These calculated values have been blurred a little, so none is exact

Hf on La's site next to N on O's site in hexagonal La2O3 (space group P-3m1) was studied in approximate HSE (remark: Hf_La–N_O(+5) may not be converged; N_O(+4) may not be converged), where its pair binding energy ((Hf_La-N_O) (q = +5) formed from Hf_La (q = +1) + N_O (q = +4), isolated defects minus complex) equals 0.58 eV.
Within approximate HSE, K_i migration in 3C-silicon carbide (q = +1, unpaired electrons: 2) (remark: If the spin changes on the way, to 0 unpaired electrons, the barrier in r2SCAN could be as low as 1.42 eV; If the spin changes on the way, to 0 unpaired electrons, the barrier in HSE06 could be as low as 1.24 eV) is found to have a migration barrier in all three dimensions of 1.65 eV.
Be_i migration in fluorite-type calcium fluoride (q = +2) was studied in approximate HSE, where its migration barrier in all three dimensions equals 1.03 eV.
Within approximate r²SCAN, C_i migration in rutile germania (q = +2) is found to have a migration barrier in all three dimensions of 3 eV.
The C-N pair (C_O–N_O) in ferroelectric orthorhombic hafnia was studied in approximate HSE, where its (+/0) donor level below the conduction band equals 2.74 eV.
The Hf-vacancy pair (Hf_In–V_Ga) in IGZO (InGaZnO4) (space group P2/m) (chemically ordered alloy) was studied in approximate HSE (remark: Hf_In–v_Ga(+3) can rearrange into a lower defect; the host may rearrange around Hf_In–v_Ga(+3); Hf_In–v_Ga(+2) can rearrange into a lower defect; the host may rearrange around Hf_In–v_Ga(+2); Hf_In–v_Ga can rearrange into a lower defect), where its (3+/2+) triple donor level above the valence band equals 0.35 eV.
Zr_i migration in wurtzite beryllia (q = +2) was studied in approximate HSE (remark: If the spin changes on the way, to 2 unpaired electrons, the barrier in r2SCAN could be as low as 1.98 eV), where its migration energy barrier E_m parallel to the (0 0 1) plane equals 2.09 eV.
Within approximate HSE, a vacancy of O next to interstitial H in θ-Al2O3 (space group C2/m) is found to have a pair binding energy (neutral pair from neutral constituents, isolated defects minus complex) of 2.34 eV.
Within approximate HSE, Ge on Si's site next to Se on Si's site in diamond cubic Si (space group Fd-3m) is found to have a pair binding energy ((Ge_Si-Se_Si) (q = +1) formed from Ge_Si (q = 0) + Se_Si (q = +1), isolated defects minus complex) of 0.24 eV.
Hf on Y's site next to N on O's site in cubic Y2O3 (space group Ia-3) was studied in approximate HSE (remark: Hf_Y–N_O(+5) may not be converged), where its pair binding energy ((Hf_Y-N_O) (q = +5) formed from Hf_Y (q = +1) + N_O (q = +4), isolated defects minus complex) equals -0.97 eV.
Within approximate HSE, the Mn-Zn pair (Mn_Ga–Zn_Ga) in wurtzite gallium(III) nitride (space group P63mc) is found to have a (-/2-) double acceptor level below the conduction band of 1.16 eV.
Vacancy-mediated P diffusion on the As sublattice in zinc-blende aluminum arsenide (q = -1) was studied in approximate r²SCAN, where its migration barrier in all three dimensions equals 2.49 eV.